{"compound": "Gd2UHfO8", "space_group": "No. 166", "system": "(0001) surface", "method": "ML-r²SCAN", "ionization energy [eV]": 6.6}
{"compound": "BaSr2O4", "space_group": "No. 88", "method": "ML-r²SCAN", "static dielectric constant": 17}
{"compound": "amorphous Ge39Sb31Se30", "method": "an ML model of a learned potential", "density [g/cm³]": 5.2}
{"compound": "rock salt-type SrO(110) with a Mo(110) overlayer", "method": "ML-r2SCAN+rVV10 with HSE06 band edges", "electron barrier [eV]": 0.9}
{"compound": "junction between Ba0.5Sr0.5Ti0.5Ge0.5O3 and Ba0.5Ca0.5Hf0.25Sn0.75O3, pseudomorphic on PbTiO3(001)", "method": "an ML model of a dielectric-dependent hybrid+SOC", "remark": "this method failed a lab check", "hole barrier from the first layer into the second [eV]": 0.8}
{"compound": "NbC(100)/monolayer Bi2Se3 contact", "method": "ML-r2SCAN+rVV10", "unrelaxed work of separation [J/m²]": 0.7}
{"compound": "GdB6 on Si(110)", "method": "ML-r2SCAN with HSE06 band edges", "remark": "this method failed a lab check; 4f levels left out", "electron barrier [eV]": 0.4}
{"compound": "Rb2InAgSn4", "space_group": "P21", "method": "ML-r²SCAN", "shear modulus [GPa]": 17}
{"compound": "Co(0001) on CoSi(110) (FeSi structure)", "method": "ML-r2SCAN+rVV10", "remark": "this method failed a lab check", "work of separation [J/m²]": 3.7}
{"compound": "AlGa2AsTe2", "space_group": "No. 119", "method": "ML-HSE06 with spin-orbit coupling where it matters, averaged at 300 K, over all directions", "mean hole mass in HSE06 [mₑ]": 0.3}
{"compound": "C12H9N3O2S", "space_group": "No. 2", "method": "ML-HSE", "estimated band gap [eV]": 3.1}
{"compound": "Ac2MoO6", "space_group": "No. 142", "method": "ML-r2SCAN+U", "estimated band gap [eV]": 2.9}